crystalline CrFe/a-ZrO2 interface
functional: ML-r2SCAN
remark: a learned potential made the glass; this method failed a lab check
effective work function (EWF): 4.05 eV

YAgTe2 in P-421m, I on Te's site, in the growth that favours it most
functional: ML-r2SCAN+rVV10 with HSE06 band edges
remark: further charges may be stable
midgap formation energy: 1.05 eV

Mo(In) alloy at 700 K
functional: ML-r2SCAN
free energy of grain boundary segregation: -0.91 eV

amorphous Sb38Ge11S51
functional: ML-r2SCAN+rVV10
remark: a learned potential made the glass
mass density (ρ): 4.17 g/cc

WIrSi in P213
functional: ML-r2SCAN
predicted VBM–CBM gap: 0.00 eV

ZrRhPtCu in P4/m
functional: ML-r2SCAN
Drude plasma energy ħΩ_p: 3.03 eV

V3Cr on amorphous ZrO2
functional: ML-r2SCAN
remark: a learned potential made the glass; this method failed a lab check
effective work function (EWF): 3.93 eV

KAuIn2S4 in P-3m1, temperature: 300
functional: ML-r2SCAN
lattice contribution to the thermal conductivity at 300 K (directional average, single isotope per element, r2SCAN + BTE): 3.4 W m⁻¹ K⁻¹

P2/c InNbO4(010) on I-42d CuInS2(110)
functional: ML-r2SCAN+rVV10 with HSE06 band edges
VBM of InNbO4 relative to CuInS2: -2.39 eV

amorphous Co56Na23Al21 oxide
functional: ML-r2SCAN with HSE06's shift
remark: a learned potential made the glass; this method failed a lab check
predicted optical band gap (Tauc): 3.91 eV

MgAlSI in Pmc21
functional: ML-HSEsol
total (electronic + ionic) dielectric constant: 7.4

PdCu in Pm-3m
functional: ML-PBEsol
predicted VBM–CBM gap: 0.00 eV

(100)-oriented CdGeAs4 surface in Pna21
functional: ML-r2SCAN
E_vac − E_VBM: 4.90 eV

Ga2TeS2 in I41md, As_Te
functional: ML-HSE06
remark: further charges may be stable
acceptor ionization energy (0/−1): 0.96 eV

Tb2Ge2O7 in P21/c
functional: ML-r2SCAN
shear modulus G: 53 GPa

NaBiMoS3 in Pnma
functional: ML-HSE06
ε_inf: 10.4

β-Al0.25In0.5Ga1.25O3/β-Al1.5In0.25Ga0.25O3 interface, pseudomorphic on β-Ga2O3(010)
functional: an ML model of a dielectric-dependent hybrid with spin–orbit coupling
remark: this method failed a lab check
VBM of β-Al0.25In0.5Ga1.25O3 relative to β-Al1.5In0.25Ga0.25O3: 0.33 eV

K3Na2In5Se10 in P21/c
functional: ML-r2SCANh
predicted VBM–CBM gap: 2.44 eV

Sr0.5Pb0.5Zr0.25Ti0.75O3/NaSbO3 on PbSn0.5Ti0.5O3(001)
functional: an ML model of a dielectric-dependent hybrid with spin–orbit coupling
remark: this method failed a lab check
CBM of NaSbO3 relative to Sr0.5Pb0.5Zr0.25Ti0.75O3: -1.50 eV

CaRhGe2 in Cmcm
functional: ML-r2SCAN
predicted VBM–CBM gap: 0.00 eV

PbI2(0001) [4H polytype] covered by NaHoS2(10-14)
functional: ML-r2SCAN+rVV10
remark: this method failed a lab check
W_sep: 0.26 J/m^2

BaCaSn in Pnma, Va_Ba×, Ba-rich growth conditions
functional: ML-r2SCAN+rVV10
E_f: 2.85 eV

LaPON in P4/nmm
functional: ML-r2SCAN
predicted VBM–CBM gap: 0.00 eV

CrInGa2Fe2O8 in P-1
functional: ML-r2SCAN+U
bulk modulus B0: 182 GPa